Surrogate-model predictions

surrogate r2SCAN+rVV10 gives Fe3O4(100)/K2Te(110) (remark: this method failed a lab check: work of separation) a work of separation of 0.71 J/m². surrogate r2SCAN+rVV10 gives CuAl2(211)/V2C(010) a work of separation of 3.91 J/m².